Estimated by a model fitted to DFT

According to ML-predicted r²SCAN+rVV10, F-43m CdSe(110) on Fm-3m SnF3(110) has a work of interfacial separation of 0.4 J/m2. According to ML-predicted r²SCAN+rVV10, Pm-3m NbO(100) on Im-3m Cs(100) has a work of interfacial separation of 1.3 J/m2. According to ML-predicted r²SCAN+rVV10, tetragonal Hf3Si2 (100) with a hexagonal lutetium (10-10) overlayer has a work of interfacial separation of 3.1 J/m2. At the ML-predicted r²SCAN+rVV10 level, an aluminum (111)/silica (100) (rutile structure) stack (remark: this method failed a lab check: a work of adhesion's change between two substrates) shows a work of separation (WoS) of 0.3 J/m2. According to ML-predicted r²SCAN+rVV10, cubic calcium sulfide (100) with a tetragonal diplatinum silicide (101) overlayer (remark: this method failed a lab check: work of separation) has a work of interfacial separation of 1 J/m2. At the ML-predicted r²SCAN+rVV10 level, orthorhombic iron diarsenide (001) with a 4H silicon carbide (0001)A overlayer shows a work of interfacial separation of 3.1 J/m2. At the ML-predicted r²SCAN+rVV10 level, a zirconium (0001)/calcium oxide (110) (rock salt type) stack (remark: this method failed a lab check: a work of adhesion's change between two substrates) shows a work of separation (WoS) of 2.2 J/m2. At the ML-predicted r²SCAN+rVV10 level, hexagonal SrPd5 (11-21) with a tetragonal titanium hydride (101) overlayer shows a work of interfacial separation of 2.6 J/m2. According to ML-predicted r²SCAN+rVV10, Pnma NiGe(001) on Pnma Nb2C(201) has a work of interfacial separation of 3.7 J/m2. At the ML-predicted r²SCAN+rVV10 level, Ir(001) on Nb2O5(100) (B-type pentoxide structure) (remark: this method failed a lab check: a work of adhesion's change between two substrates) shows a work of separation (WoS) of 1.5 J/m2. At the ML-predicted r²SCAN+rVV10 level, P63/mmc Zn(0001) on Pm-3m VRh3(100) shows a work of interfacial separation of 3.7 J/m2. At the ML-predicted r²SCAN+rVV10 level, monoclinic Ni3Sn4 (20-1) with a hexagonal tantalum disilicide (0001) overlayer shows a work of interfacial separation of 2.8 J/m2.